Estimates from a network trained on simulations for materials that may not exist (not simulated directly)

## Ta$_{2}$Ru$_{3}$Ge$_{2}$ in R3m, No. 160, temperature: 300
ML-r²SCAN results
direction-averaged phonon thermal conductivity of the isotopically pure crystal at 300 K from the Boltzmann transport equation with r2SCAN: 14 W/mK

## BaSrFe$_{2}$O$_{5}$ in P4/mmm, No. 123, at a temperature of 300 K
ML-r²SCAN results
κ$_{lat}$ without phonon-isotope scattering: 5 W/mK

## Sr3ZnPtO6 in R-3c, at 300 K
ML-r2SCAN+U results
κ$_{lat}$ without phonon-isotope scattering: 2.7 W/mK

## Mg$_{3}$Zn$_{3}$In$_{8}$Bi$_{6}$S$_{26}$ in P$\bar{1}$, No. 2, at a temperature of 300 K
ML-r²SCAN results
κ$_{lat}$ without phonon-isotope scattering: 1.0 W/mK

## Na$_{5}$Ca$_{2}$Cu$_{3}$O$_{5}$ in Pmma, No. 51, at a temperature of 300 K
ML-r2SCAN+U results
κ$_{lat}$ without phonon-isotope scattering: 3.0 W/mK

## SnGe9 in I-4
ML-r2SCAN+rVV10 results
direction-averaged phonon thermal conductivity of the isotopically pure crystal at 300 K from the Boltzmann transport equation with r2SCAN: 30 W/mK

## CsCaHfF$_{7}$ in Cmcm, No. 63, at a temperature of 300 K
ML-r²SCAN results
κ$_{lat}$ without phonon-isotope scattering: 1.2 W/mK

## AuCrSe2 in P-1, at 300 K
ML-r²SCAN results
κ$_{lat}$ without phonon-isotope scattering: 6 W/mK

## Bi$_{2}$HgF$_{12}$ in P$\bar{1}$, No. 2, at a temperature of 300 K
ML-r2SCAN+rVV10 results
κ$_{lat}$ without phonon-isotope scattering: 0.8 W/mK

## Zn$_{2}$SeS in R3m, No. 160, temperature: 300
ML-r2SCAN+rVV10 results
direction-averaged phonon thermal conductivity of the isotopically pure crystal at 300 K from the Boltzmann transport equation with r2SCAN: 19 W/mK

## InGa$_{4}$As$_{5}$ in Imm2, No. 44
ML-r2SCAN+rVV10 results
direction-averaged phonon thermal conductivity of the isotopically pure crystal at 300 K from the Boltzmann transport equation with r2SCAN: 21 W/mK

## Be2MnF6 in C2/c, at 300 K
ML-r2SCAN+U results
κ$_{lat}$ without phonon-isotope scattering: 2.1 W/mK

## CaCrCuTeS$_{2}$ in P2$_{1}$/m, No. 11, at a temperature of 300 K
ML-r²SCAN results
κ$_{lat}$ without phonon-isotope scattering: 2.3 W/mK

## ruthenium diantimonide in Pnnm, No. 58, at a temperature of 300 K
ML-r²SCAN results
κ$_{lat}$ without phonon-isotope scattering: 26 W/mK

## CaMnOS in Cmc21, at 300 K
ML-r²SCAN results
κ$_{lat}$ without phonon-isotope scattering: 5 W/mK

## Sb$_{2}$TeO$_{8}$ in C2/m, No. 12, temperature: 300
ML-r2SCAN+rVV10 results
direction-averaged phonon thermal conductivity of the isotopically pure crystal at 300 K from the Boltzmann transport equation with r2SCAN: 20 W/mK

## Ag$_{2}$BiGaS$_{4}$ in Pmn2$_{1}$, No. 31, at a temperature of 300 K
ML-r²SCAN results
κ$_{lat}$ without phonon-isotope scattering: 0.6 W/mK

## Zn$_{2}$Ge$_{2}$AsP$_{3}$ in C2, No. 5
ML-r2SCAN+rVV10 results
direction-averaged phonon thermal conductivity of the isotopically pure crystal at 300 K from the Boltzmann transport equation with r2SCAN: 32 W/mK

## Ca3YP3 in Pnma, at 300 K
ML-r2SCAN+rVV10 results
κ$_{lat}$ without phonon-isotope scattering: 2.6 W/mK

## Li$_{2}$Al$_{2}$SeS$_{3}$ in C2, No. 5
ML-r²SCAN results
direction-averaged phonon thermal conductivity of the isotopically pure crystal at 300 K from the Boltzmann transport equation with r2SCAN: 13 W/mK

## NbYO$_{4}$ in P6$_{3}$/mmc, No. 194, at a temperature of 300 K
ML-r2SCAN+U results
κ$_{lat}$ without phonon-isotope scattering: 8 W/mK

## LiBa$_{2}$Gd$_{5}$O$_{10}$ in P2$_{1}$/m, No. 11, at a temperature of 300 K
ML-r²SCAN results
κ$_{lat}$ without phonon-isotope scattering: 2.2 W/mK

## MgPdO$_{3}$ in C2/m, No. 12
ML-r²SCAN results
direction-averaged phonon thermal conductivity of the isotopically pure crystal at 300 K from the Boltzmann transport equation with r2SCAN: 27 W/mK

## CuSn(SO4)2 in P-1, at 300 K
ML-r2SCAN+U results
κ$_{lat}$ without phonon-isotope scattering: 1.3 W/mK